# Estimates from a network trained on simulations for materials that may not exist

[ML-r²SCAN+rVV10] tetragonal XeIF7 (001) covered by cubic NaI (100) (remark: this method failed a lab check): work per unit area to separate the interface into two free surfaces = 0.12 J/m²
[ML-r²SCAN+rVV10] BaCaN (#216), (100) face: vacuum work function = 2.42 eV
[ML-r2SCAN] ZrIr2 on a diamond (111) substrate: areal energy density of the interface = 3.53 J/m²
[ML-r2SCAN] ScTi2Zn3 (#123): ΔHf = -0.28 eV atom⁻¹